Rough figures, taken from calculations and perturbed at random

With approximate HSE06, we obtain for the complex formed by Mg on the Si site and As on the Si site in quartz (silicon dioxide) (#154) a binding energy (positive if they attract) (As_Si(+1) + Mg_Si(-2) → As_Si–Mg_Si(-1)) of 2.69 eV. With approximate HSE06, we obtain for the complex formed by H at an interstitial site and a Si-on-N antisite defect in β-trisilicon tetranitride (#176) a binding energy (positive if they attract) (between neutral defects) of 3.27 eV. With approximate HSE06, we obtain for the complex formed by N on the O site and Ga on the Al site in corundum (aluminium oxide) (remark: Ga_Al–N_O(+4) may not be converged; N_O(+4) may not be converged) a binding energy (positive if they attract) (Fermi level at the valence band's top) of -0.01 eV. With approximate HSE06, we obtain for the complex formed by Sb on the Sn site and Al on the Sn site in rutile stannic oxide a binding energy (positive if they attract) (Al_Sn(-1) + Sb_Sn(+1) → Al_Sn–Sb_Sn(0)) of 0.31 eV. Calculations on the complex formed by the Al vacancy and O on the As site in zinc-blende aluminium arsenide with approximate HSE06 (remark: v_Al can rearrange into a lower defect) yield a binding energy (positive if they attract) (O_As(+1) + v_Al(-1) → O_As–v_Al(0)) of 1.79 eV. Calculations on Si on Hf's site next to Zr on Hf's site in HfO2 (Pca21) with approximate HSE06 yield a binding energy (positive if they attract) (Fermi level at the conduction band's bottom) of -0.14 eV. Calculations on S on P's site next to S on P's site in zinc-blende GaP (F-43m) with approximate HSE06 (remark: the host may rearrange around S_P–S_P(0)) yield a binding energy (positive if they attract) (between neutral defects) of 0.86 eV. Calculations on Re on Mo's site next to a vacancy of S in 2H-MoS2 (P63/mmc) with approximate HSE06 (remark: the donor level of Re_Mo is probably too deep) yield a binding energy (positive if they attract) (Fermi level at the valence band's top) of -0.49 eV. With approximate HSE06, we obtain for the complex formed by Ta on the W site and O on the S site in tungstenite (tungsten disulphide) (#194) a binding energy (positive if they attract) (Fermi level at the valence band's top) of 0.47 eV. With approximate HSE06, we obtain for the complex formed by the Ga vacancy and C on the Ga site in hexagonal gallium(III) nitride a binding energy (positive if they attract) (Fermi level at the conduction band's bottom) of 2.39 eV. With approximate HSE06, we obtain for Al on Y's site next to F on O's site in cubic Y2O3 (Ia-3) a binding energy (positive if they attract) (Fermi level at the conduction band's bottom) of 0 eV. With approximate HSE06, we obtain for Al on Hf's site next to F on O's site in HfZrO4 (Pc) (an ordered alloy) a binding energy (positive if they attract) (Al_Hf(-1) + F_O(0) → Al_Hf–F_O(-1)) of 0.8 eV.